{"compound": "tetragonal TmOs2Si2", "space_group": "I4/mmm, no. 139", "method": "ML-r²SCAN", "imaginary dielectric function ε2 (interband only) at 1.5 eV": 12}